Rough figures, taken from calculations and perturbed at random

The H–N complex (Hᵢ–Nᵢ) in monoclinic hafnium oxide was studied in approximate DFT-HSE06 (remark: H_i–N_i(-2) can rearrange into a lower defect; the host may rearrange around H_i–N_i(-2); the host may rearrange around H_i–N_i(-4); H_i–N_i(-4) may not be converged; H_i–N_i can rearrange into a lower defect), where its (-2/-4) thermodynamic transition level above the valence band edge equals 5.13 eV.
The F–P complex (F_{C}–P_{C}) in 4H-silicon carbide was studied in approximate DFT-HSE06, where its binding energy (positive if bound) for n-type limit, E_F = E_c equals 1.8 eV.
The vacancy–H complex (V_{O}–Hᵢ) in zircon (ZrSiO₄) was studied in approximate DFT-HSE06, where its binding energy (positive if bound) for p-type limit, E_F = E_v equals -0.28 eV.
The Bi–Pt complex (Bi_{Si}–Pt_{Si}) in silicon (Si) was studied in approximate DFT-HSE06 (remark: Bi_Si–Pt_Si(-1) has rearranged away from the named sites), where its binding energy (positive if bound) for n-type limit, E_F = E_c equals 0.79 eV.
Cl on O's site next to Si on Al's site in alpha-Al2O3 [R-3c] was studied in approximate DFT-HSE06, where its binding energy (positive if bound) for Cl_{O}• + Si_{Al}• → (Cl_{O}–Si_{Al})•• equals -0.08 eV.